Values estimated by a neural network for materials that may not exist:

We ran ML-HSE06 hybrid DFT on a F atom occupying an O lattice site (F_O) in TlVO(SO₄)₂ (P2₁2₁2₁) (remark: further charges may be stable) and found that its E(+/0) - E_VBM is 1.4 eV.